Learned estimates of DFT results for real and hypothetical materials:

Y2Ru5GeSi2 [P4/mbm]
functional: ML-r2SCAN
free-carrier plasma frequency: 3.08 eV

hexagonal Sc2O2S [P63/mmc], nitrogen-on-oxygen substitution, in the growth environment that most promotes this defect
functional: ML-r²SCAN with HSE06 band edges
remark: further charges may be stable
defect formation energy at mid-gap: 0.71 eV

Sr2Sb2Se5 [Ima2]
functional: ML-r²SCAN+rVV10
κL (avg., isotopically pure, 300 K, r2SCAN-BTE): 0.71 W m-1 K-1

rhombohedral Rb2KRh2I9 [R-3], evaluated at temperature T = 300 K
functional: ML-r²SCAN+rVV10
monoisotopic lattice thermal conductivity: 0.295 W m-1 K-1

tetragonal SrNi2V2O8 [I41cd]
functional: ML-r²SCAN+U
remark: without LO-TO splitting
top zone-centre optical mode: 937 1/cm

Be3Ir/a-HfO2 interface
functional: ML-r2SCAN
remark: a learned potential made the glass
work of adhesion Wad for rigid separation: 3.65 J/m2

tetragonal Mn8Cl2Ge [I41md]
functional: ML-r2SCAN
estimated E_gap: 0.00 eV

Al0.125In0.875P/Al0.3125In0.6875As heterojunction, (001) orientation, at the in-plane lattice constant of In0.25Al0.75As
functional: ML-HSE06 with spin–orbit coupling
remark: this method failed a lab check
valence band offset of In0.875Al0.125P with respect to In0.6875Al0.3125As: -0.48 eV

La3Sc2AlO9 [P-1], (001) surface, from the bulk band edges
functional: ML-r2SCAN
ionization energy: 5.79 eV

amorphous Al51Hf49 oxynitride with 60% N
functional: ML-r²SCAN with HSE06's shift
remark: a learned potential made the glass; this method failed a lab check
estimated Tauc bandgap Eg: 3.53 eV

BeZnS2 [Cm], at 300 K
functional: ML-r2SCAN
monoisotopic lattice thermal conductivity: 22.4 W m-1 K-1

tetragonal Al2Te2S [I41md], antisite tellurium on the aluminum sublattice, in the growth environment that most promotes this defect
functional: ML-r²SCAN+rVV10 with HSE06 band edges
remark: further charges may be stable
defect formation energy at mid-gap: 1.69 eV

hexagonal YZn3P3 [P63/mmc]
functional: ML-r²SCAN and r²SCAN+rVV10
total (electronic + ionic) dielectric constant: 23.1

trigonal Sr2GeO4 [P-3m1], (01-12) surface
functional: ML-r²SCAN+rVV10
ionization energy: 5.00 eV

LT-Mg2NiH4
functional: ML-r2SCAN
total (electronic + ionic) dielectric constant: 17.7

monoclinic MgSnO3 [C2/c], antimony-on-tin substitution
functional: ML-DD-RSH-CAM
remark: further charges may be stable
trap level Et − Ev (+/0): 4.87 eV

monoclinic Cu3SbH40C16 [C2]
functional: ML-r²SCAN+rVV10
bulk modulus K: 10.8 GPa

a-Sc0.8La0.2O1.29N0.14 in contact with 4H-SiC
functional: ML-r²SCAN with hybrid band edges
remark: a learned potential made the glass; this method failed a lab check
conduction band offset of Sc0.8La0.2O1.29N0.14 with respect to 4H-SiC: 0.38 eV

monoclinic ZnIn2CuO5 [C2/c]
functional: ML-GW (G₀W₀@r²SCAN)
estimated E_gap: 1.85 eV

trigonal RbNaGeCl6 [P312]
functional: ML-r²SCAN+rVV10
valence-band hole effective mass: 15.5 mₑ

orthorhombic La9In2Sn [Pmn21]
functional: ML-r2SCAN
free-carrier plasma frequency: 1.89 eV

face-centered cubic Li, (110) surface
functional: ML-r2SCAN
work function Φ: 3.05 eV

monoclinic Be2AlSbTe2 [Cc], (010) surface, from the bulk band edges
functional: ML-r²SCAN+rVV10
ionization energy: 5.09 eV

tetragonal Fe9Ni3SbP3 [I-4]
functional: ML-r²SCAN+rVV10
direction-averaged coefficient of linear thermal expansion (CLTE) at 300 K: 12.8 ppm/K

trigonal SiO2(10-10) covered by BaZrO3(110)
functional: ML-r²SCAN+rVV10
remark: this method failed a lab check
W_sep: 3.19 J/m2

β-Ga0.75Al1.25O3/β-Al1.25In0.25Ga0.5O3 heterojunction, (010) orientation, at the in-plane lattice constant of β-Al1.25In0.5Ga0.25O3
functional: an ML model of a dielectric-dependent hybrid with spin–orbit coupling
remark: this method failed a lab check
valence band offset of β-Al1.25Ga0.75O3 with respect to β-Al1.25In0.25Ga0.5O3: 0.09 eV

NiPdTe3 [Pm]
functional: ML-HSE06
estimated E_gap: 0.00 eV

cubic Gd3HgC [Pm-3m], (100) surface
functional: ML-RPBE
N adsorption energy (RPBE): -1.80 eV

Ag3Sn on a BeTe(001) substrate
functional: ML-r²SCAN with HSE06 band edges
remark: this method failed a lab check
electron injection barrier: 1.94 eV

hexagonal MoAgSbS [P63mc]
functional: ML-r²SCAN+rVV10
G: 32.1 GPa

orthorhombic La3Si3Zn8 [Immm]
functional: ML-r2SCAN
estimated E_gap: 0.00 eV

orthorhombic AgZr2P [Cmmm], neutral phosphorus vacancy defect, P-rich growth conditions
functional: ML-r2SCAN
formation energy E_f: 4.27 eV